Within ML-r2SCAN with HSE06's shift, germanium-antimony-tellurium glass (10 at.% Ge, 45 at.% Sb and 45 at.% Te) (remark: a learned potential made the glass; this method failed a lab check) is found to have a predicted Tauc gap of 0.44 eV.

Within ML-r2SCAN with HSE06's shift, Si16.9Nb11.3Ca5O66.9 glass (remark: a learned potential made the glass; this method failed a lab check) is found to have a predicted Tauc gap of 4.66 eV.

Mg20.5Ti16.5Zr3.2O59.8 glass was studied in ML-r2SCAN with HSE06's shift (remark: a learned potential made the glass; this method failed a lab check), where its predicted Tauc gap equals 4.39 eV.

germanium-tellurium-selenium glass (10 at.% Ge, 66 at.% Te and 24 at.% Se) was studied in ML-r2SCAN with HSE06's shift (remark: a learned potential made the glass; this method failed a lab check), where its predicted Tauc gap equals 0.69 eV.

amorphous Ga11Ge6Te69Se14 was studied in ML-r2SCAN with HSE06's shift (remark: a learned potential made the glass; this method failed a lab check), where its predicted Tauc gap equals 0.66 eV.

Within ML-r2SCAN with HSE06's shift, Zr17.6Si16.9O59N6.6 glass (remark: a learned potential made the glass; this method failed a lab check) is found to have a predicted Tauc gap of 4.57 eV.

arsenic-phosphorus-selenium glass (30 at.% As, 5 at.% P and 65 at.% Se) was studied in ML-r2SCAN with HSE06's shift (remark: a learned potential made the glass; this method failed a lab check), where its predicted Tauc gap equals 1.57 eV.

Within ML-r2SCAN with HSE06's shift, Ta24.9Sc5.1O70 glass (remark: a learned potential made the glass; this method failed a lab check) is found to have a predicted Tauc gap of 4.72 eV.

Within ML-r2SCAN with HSE06's shift, gallium-germanium-sulfur glass (23 at.% Ga, 54 at.% Ge and 23 at.% S) (remark: a learned potential made the glass; this method failed a lab check) is found to have a predicted Tauc gap of 0.77 eV.

Within ML-r2SCAN with HSE06's shift, Zr25.2Y9.8O65 glass (remark: a learned potential made the glass; this method failed a lab check) is found to have a predicted Tauc gap of 5.16 eV.

arsenic-antimony-tellurium glass (2 at.% As, 22 at.% Sb and 76 at.% Te) was studied in ML-r2SCAN with HSE06's shift (remark: a learned potential made the glass; this method failed a lab check), where its predicted Tauc gap equals 0.48 eV.

Within ML-r2SCAN with HSE06's shift, Si31.1Bi2.7O66.2 glass (remark: a learned potential made the glass; this method failed a lab check) is found to have a predicted Tauc gap of 5.72 eV.

Within ML-r2SCAN with HSE06's shift, chromium-arsenic-tellurium glass (16 at.% Cr, 21 at.% As and 63 at.% Te) (remark: a learned potential made the glass; this method failed a lab check) is found to have a predicted Tauc gap of 0.77 eV.

Within ML-r2SCAN with HSE06's shift, silicon-arsenic-selenium glass (19 at.% Si, 13 at.% As and 68 at.% Se) (remark: a learned potential made the glass; this method failed a lab check) is found to have a predicted Tauc gap of 1.98 eV.

Within ML-r2SCAN with HSE06's shift, Zr15.6La12.8B11.6O44.4N15.6 glass (remark: a learned potential made the glass; this method failed a lab check) is found to have a predicted Tauc gap of 3.78 eV.

Within ML-r2SCAN with HSE06's shift, Si27.8Sr8.3O63.9 glass (remark: a learned potential made the glass; this method failed a lab check) is found to have a predicted Tauc gap of 6.50 eV.